Estimates, from a fitted model

Each compound, then its ML-estimated band-gap energy [electron volts]
LuLa₃S₆ (Pnnm) = 2.09
Na₀.₄₃Rb₀.₅₇Ag₂AsS₄ = 2.39
Al₀.₁In₀.₉Ag₉S₆ (P2₁3) = 1.23
Si₀.₁₆Ge₀.₈₄ = 0.88
CdH₂ = 3.41
BaCo₂P₂S₈ = 2.21
AgCu₂SbSe₄ (I4̄2m) = 0.44
Pb₀.₈Eu₀.₂S = 0.90
Ba₁.₈Zn₀.₂NaCu₃S₅ = 0.65
Pb0.88Sn0.12Se (Fm-3m) = 0.08
GaPTe₂Cl₈ = 2.74
Zn2V2Se1.4O5.6 (C2/c) = 2.05
CrBaCsTe₃ (C2/c) = 0.87
K2As2S6 = 2.37
BiCsTe₄ = 0.60
Cu₃Cd₁.₇₅Fe₀.₂₅In₃S₈ = 1.67
Na₀.₈K₀.₂PSe₂ (Cc) = 2.15
Ga4FeS7 = 2.30
HoPb0.69S0.31O3 = 3.53
SrTi0.98Zr0.02O3 (Pm-3m) = 3.21
Na₃P₀.₉₆As₀.₀₄S₄ = 3.58
BiKGe₃Se₈ = 1.62
InCdGeN₃ = 1.75
GaNaSi₃Se₈ = 2.83
BaGdSbSe3 (Cmcm) = 1.51
KPb0.67Sn0.33I3 = 1.68
SrMnGe₁.₉Si₀.₁O₆ = 3.35
HoNaP₂S₆ = 2.71
Na₂Fe₀.₁₆Pt₀.₈₄Se₂ = 1.23
Ga₄Ba₃O₉ = 4.54
Sr3NiDyO6 = 1.13
Si₀.₉₃Cd₂.₀₂₂Ga₀.₀₄₈O₃ = 2.80